# Approximate values from a learned model for known or invented materials

When the GaAs0.875Sb0.125–In0.25Ga0.75P heterointerface, (001) orientation, at the in-plane lattice constant of GaAs is calculated with ML-HSE06 + SOC (remark: this method failed a lab check), the conduction band offset of In0.25Ga0.75P with respect to GaAs0.875Sb0.125 is 0.29 eV.
We ran ML-r²SCAN on the interface between ZrNi and In2AsP(001) and found that its specific interface energy γ_i is -0.50 J/m2.
When Zn on B's site in ZnBO2 in P63/mmc (in the growth that favours it most) is calculated with ML-r2SCAN with HSE06 band edges (remark: further charges may be stable), the E_form (E_F at midgap) is 2.11 eV.
We ran ML-r²SCAN on Sc4Ti2Ga4Ni2Pd in Amm2 and found that its incompressibility is 115 GPa.
When the (010) surface of Cd3Se2Te in No. 43 is calculated with an ML model of the study of adsorption in HSE06+D4 (starting from r2SCAN+rVV10's structures), the ΔE_ads(CO) at the HSE06-D4 level is -0.28 eV.
We ran ML-HSE06 + SOC on the MgS0.3125Te0.6875–Al0.8125Ga0.1875As0.625Sb0.375 heterointerface, (001) orientation, at the in-plane lattice constant of InAs0.375P0.625 (remark: this method failed a lab check) and found that its valence band offset of MgS0.3125Te0.6875 with respect to Al0.8125Ga0.1875As0.625Sb0.375 is -0.92 eV.
When a FeMo/a-ZrO2 stack, with 7 interfacial O atoms per nm² is calculated with ML-r²SCAN (remark: a learned potential made the glass), the unrelaxed W_sep is 2.64 J/m2.
When a substitutional P impurity at the Si site (P_Si) in AgCdCuSiTe4 in No. 82 is calculated with ML-r2SCAN+rVV10 with HSE06 band edges (remark: further charges may be stable), the trap level E_t − E_v (0/+) is 0.57 eV.
We ran ML-r²SCAN on Mo3O12Y2 in No. 32 and found that its incompressibility is 51.1 GPa.
When HfV2Mo3 in P4/mmm is calculated with ML-r²SCAN, the shear modulus is 41.4 GPa.
We ran ML-r²SCAN on Ag2AuCu in No. 99 and found that its incompressibility is 124 GPa.
We ran ML-r2SCAN+rVV10 on C8H10KTeO6S in No. 2 and found that its incompressibility is 18.2 GPa.